Surrogate-model predictions

Within ML-DFT-HSE06, Al replacing Ga neighboring Se replacing O in β-gallium oxide (remark: shallow levels aren't counted) is found to have a (+6/+4) level relative to the valence band maximum of 0.42 eV.
C replacing Si neighboring Li in an interstitial position in α-quartz silica was studied in ML-predicted DFT-HSE06 (remark: shallow levels aren't counted), where its (+1/0) level relative to the valence band maximum equals 5.77 eV.
Ca replacing In neighboring Zr replacing In in bixbyite indium oxide [#206] was studied in estimated DFT-HSE06 (remark: shallow levels aren't counted), where its (+1/0) level relative to the valence band maximum equals 0.32 eV.
Within estimated DFT-HSE06, F replacing N neighboring Sn replacing Ga in wurtzite gallium nitride [#186] (remark: shallow levels aren't counted) is found to have a (+3/+1) level relative to the valence band maximum of 1.44 eV.
Within estimated DFT-HSE06, Cd on Hf's site next to F on O's site in monoclinic HfO2 [P21/c] (remark: shallow levels aren't counted) is found to have an acceptor ionization energy (0/-1) of 0.88 eV.
C in an interstitial position neighboring Li in an interstitial position in corundum (alumina) was studied in estimated DFT-HSE06 (remark: shallow levels aren't counted), where its (+1/0) level relative to the valence band maximum equals 4.55 eV.
Within surrogate DFT-HSE06, La replacing Ga neighboring O replacing As in ZB gallium arsenide (remark: shallow levels aren't counted) is found to have a (+1/-1) level relative to the valence band maximum of 0.89 eV.
Within ML-predicted DFT-HSE06, Ga replacing W neighboring N replacing Se in 2H-tungsten diselenide [#194] (remark: shallow levels aren't counted) is found to have a (-2/-3) level relative to the valence band maximum of 1.05 eV.
Mg replacing Al neighboring a N-on-Al antisite in wurtzite aluminum nitride was studied in ML-estimated DFT-HSE06 (remark: shallow levels aren't counted), where its (+1/0) level relative to the valence band maximum equals 1.75 eV.
Within ML-predicted DFT-HSE06, Ta replacing Zr neighboring a Zr vacancy defect in ordered Hf0.5Zr0.5O2 [#7] (ordered alloy) (remark: shallow levels aren't counted) is found to have a (+1/0) level relative to the valence band maximum of 1.4 eV.
Within estimated DFT-HSE06, O replacing N neighboring vanadium in an interstitial position in beta-silicon nitride (remark: shallow levels aren't counted) is found to have an acceptor ionization energy (0/-1) of 3.92 eV.
A B-on-N antisite neighboring P replacing B in h-boron nitride [#194] was studied in ML-predicted DFT-HSE06 (remark: shallow levels aren't counted), where its (-1/-2) level relative to the valence band maximum equals 5.13 eV.
Within ML-DFT-HSE06, Ba replacing Zr neighboring Be replacing Zr in monoclinic zirconia (remark: shallow levels aren't counted) is found to have a (-2/-4) level relative to the valence band maximum of 2.57 eV.
Within ML-estimated DFT-HSE06, Sb on Ge's site next to interstitial vanadium (V, which isn't a vacancy) in diamond-cubic Ge [Fd-3m] (remark: shallow levels aren't counted) is found to have a (+2/+1) level relative to the valence band maximum of 0.38 eV.
Within ML-estimated DFT-HSE06, As replacing O neighboring Ni in an interstitial position in ceria (CeO2) [#225] (remark: shallow levels aren't counted) is found to have a (+3/+1) level relative to the valence band maximum of 1.74 eV.
Within ML-DFT-HSE06, Be replacing Si neighboring Nb replacing Si in zircon-type ZrSiO4 (remark: shallow levels aren't counted) is found to have a (-1/-2) level relative to the valence band maximum of 5.3 eV.